# Properties predicted by machine learning for materials that may not exist (not first-principles results)

compound & space group & system & method & remark & result \\
\hline
3C-SiC(100)–YB₁₂ interface & - & - & ML-r2SCAN & - & γ_int 2.07 J/m^2 \\
Mg₃SiO & Pm3̄m & - & ML-r2SCAN & - & average linear thermal expansivity at room temperature 16.1 10⁻⁶/K \\
La₁₁Zn₁₇Cu₁₅Ru₃ & R3m & - & ML-r2SCAN & - & estimated band gap Eg 0.00 eV \\
amorphous Sr41P40Lu19 oxide & - & - & ML-r2SCAN & a learned potential made the glass & total dielectric constant (electronic + ionic) 9.5 \\
film of V(110) on PbF₂(111) & - & - & ML-r2SCAN+rVV10 with HSE06 band edges & - & n-SBH 2.16 eV \\
Rh2O3 & Ia-3 & (111) surface & ML-r2SCAN+U & - & VBM depth below vacuum 5.44 eV \\
Tl₉GdTe₆ & I4/m & - & ML-r2SCAN+rVV10 & - & formation energy from the elements -0.54 eV atom⁻¹ \\
amorphous Zr₀.₃₈Hf₀.₃₇La₀.₂₅O₁.₅₀₇N₀.₂₄₅ & - & - & ML-r2SCAN+rVV10 & a learned potential made the glass & density ρ 7.15 g/cm3 \\